compound & symmetry & system & method & result \\
\hline
MoN₈Ni₂TiWZr & Ibam & - & ML-DFT (r2SCAN) & isotope-pure κ_ph at T = 300 K, averaged over directions (BTE, r2SCAN) 7 W m-1 K-1 \\
AgIn3P2Te2 & P-4m2 & - & ML-DFT (r2SCAN) & isotope-pure κ_ph at T = 300 K, averaged over directions (BTE, r2SCAN) 2.3 W m-1 K-1 \\
Fe₂MoNb₄O₁₂V & P1 & calculated at 300 K & ML-r2SCAN+U & κ_L (isotopically pure) 7 W m-1 K-1 \\
AgCu(PO4)2 & C2/m & at 300 K & ML-DFT (r2SCAN) & κ_L (isotopically pure) 8 W m-1 K-1 \\
Cs₂Na₄S₉Te₃ & P2₁/c & calculated at 300 K & ML-r2SCAN+rVV10 & κ_L (isotopically pure) 0.5 W m-1 K-1 \\
Ga4SnSiAs4 & P3m1 & - & ML-DFT (r2SCAN) & isotope-pure κ_ph at T = 300 K, averaged over directions (BTE, r2SCAN) 32 W m-1 K-1 \\
lithium sulphide & Fm3̄m & calculated at 300 K & ML-DFT (r2SCAN) & κ_L (isotopically pure) 14 W m-1 K-1 \\
Ca2GaNbO6 & P21/c & - & ML-DFT (r2SCAN) & isotope-pure κ_ph at T = 300 K, averaged over directions (BTE, r2SCAN) 6 W m-1 K-1 \\